Surrogate-model predictions

{"compound": "Mg-terminated cubic perovskite-type KMgF3(001)–La(001) interface", "method": "ML-estimated r2SCAN+rVV10", "remark": "this method failed a lab check: a work of adhesion's change between two substrates", "interfacial work of separation [J/m2]": 0.53}
{"compound": "Co2MnAl(111) [Fm-3m]/Ba2ZnN2(110) [I4/mmm]", "method": "ML-estimated r2SCAN+rVV10", "remark": "this method failed a lab check: work of separation", "interfacial work of separation [J/m2]": 2.45}
{"compound": "ScBO3(10-11) [R-3c]/WS2(0001) [P63/mmc]", "method": "ML-estimated r2SCAN+rVV10", "interfacial work of separation [J/m2]": 0.27}
{"compound": "Ag(110) [Fm-3m]/Ir3Si(110) [I4/mcm]", "method": "ML-estimated r2SCAN+rVV10", "interfacial work of separation [J/m2]": 3.02}
{"compound": "HfH2(101) [I4/mmm]/BaTiO3(100) [P4mm]", "method": "ML-estimated r2SCAN+rVV10", "remark": "this method failed a lab check: work of separation", "interfacial work of separation [J/m2]": 2.03}
{"compound": "Sb2Se3(100) [Pnma]/SiGe(110) [F-43m]", "method": "ML-estimated r2SCAN+rVV10", "interfacial work of separation [J/m2]": 0.97}
{"compound": "Co2AlSi2(01-11) [P-3m1]/NbC(100) [Fm-3m]", "method": "ML-estimated r2SCAN+rVV10", "interfacial work of separation [J/m2]": 2.01}
{"compound": "Nb2AlC(0001) [P63/mmc]/Nd2O2Se(0001) [P-3m1]", "method": "ML-estimated r2SCAN+rVV10", "remark": "this method failed a lab check: work of separation", "interfacial work of separation [J/m2]": 2.13}
{"compound": "Ta5Ge3(110) [I4/mcm]/YRh2(110) [Fd-3m]", "method": "ML-estimated r2SCAN+rVV10", "interfacial work of separation [J/m2]": 4.77}
{"compound": "Cmcm CrB(111) on Fm-3m CoSi2(111)", "method": "ML-estimated r2SCAN+rVV10", "interfacial work of separation [J/m2]": 3.34}
{"compound": "Pca21 ZrO2(110) on Fm-3m Cs2ZrCl6(110)", "method": "ML-estimated r2SCAN+rVV10", "interfacial work of separation [J/m2]": 0.43}
{"compound": "Ag2SO4(011) [Fddd]/BaMgF4(010) [Cmc21]", "method": "ML-estimated r2SCAN+rVV10", "interfacial work of separation [J/m2]": 0.71}
{"compound": "TiGa3(112) [I4/mmm]/ZrSi2(001) [Cmcm]", "method": "ML-estimated r2SCAN+rVV10", "interfacial work of separation [J/m2]": 2.36}
{"compound": "TaSb2(20-1) [C2/m]/Cs2PbCl6(100) [Fm-3m]", "method": "ML-estimated r2SCAN+rVV10", "remark": "this method failed a lab check: work of separation", "interfacial work of separation [J/m2]": 0.22}
{"compound": "TaN(10-10) [P-62m]/Sr2NBr(0001) [R-3m]", "method": "ML-estimated r2SCAN+rVV10", "remark": "this method failed a lab check: work of separation", "interfacial work of separation [J/m2]": 0.64}
{"compound": "CdS(110) [F-43m]/CaPdF6(01-12) [R-3]", "method": "ML-estimated r2SCAN+rVV10", "interfacial work of separation [J/m2]": 0.59}